Estimated by a model fitted to DFT

Formula & Symmetry & System & Functional & Result \\
\hline
CaF2 & - & Au on interstitial sites carrying total charge -1, fluorite-type & ML-predicted r2SCAN & diffusion barrier 1.06 eV \\
ZnS & F-43m & migration of interstitial Mo, zinc-blende, charge +1 & surrogate HSE06 & migration barrier 1.08 eV \\
SrTiO3 & I4/mcm & +1 state of F in interstitial configuration, tetragonal & ML-estimated HSE06 & energy barrier for diffusion (excluding formation) 2.23 eV \\
SiC & P63mc & migration of interstitial Mg, 4H, charge +2 & ML-HSE06 & long-range migration barrier 2.52 eV \\
AlAs & F-43m & interstitial La diffusion, zinc-blende, charge +1 & ML-predicted r2SCAN & activation energy for migration 1.57 eV \\
GaN & - & +1 state of mobile interstitial Ag, wurtzite & ML-predicted r2SCAN & migration barrier 0.86 eV \\
CdTe & - & He interstitial [0], zinc-blende & ML-HSE06 & migration barrier 0.55 eV \\
Sc2O3 & - & interstitial S [+2], bixbyite & ML-estimated r2SCAN & diffusion barrier 1.55 eV \\
ZnO & - & +1 state of vacancy-mediated Fe_Zn (V_Zn partner), wurtzite & estimated HSE06 & energy barrier for diffusion (excluding formation) 1.51 eV \\
In0.5Ga0.5As, with In and Ga in alternate (001) planes (the real alloy is mostly random) & - & diffusing Pt interstitials [0] & surrogate r2SCAN & migration barrier 0.49 eV \\
AlN & P63mc & N-site P with an adjacent N vacancy carrying total charge +3, wurtzite & estimated r2SCAN & activation energy for migration 3.07 eV \\
rhombohedral LiTaO3 & - & interstitial Mn atom carrying total charge 0 & estimated HSE06 & diffusion barrier 0.96 eV \\
BAs & F-43m & interstitial chromium diffusion, zinc-blende, charge 0 & estimated r2SCAN & migration barrier 2.24 eV \\
GeO2 & P3121 & migration of interstitial Pd, α-quartz, charge +1 & ML-HSE06 & migration barrier 0.43 eV \\
ZnSe & - & -2 state of C on the Se site paired with a Se vacancy, zinc-blende & ML-estimated r2SCAN & long-range migration barrier 2.34 eV \\
TiO2 & I41/amd & interstitial H diffusion, anatase, charge -1 & ML-predicted r2SCAN & rate-limiting migration barrier 0.71 eV \\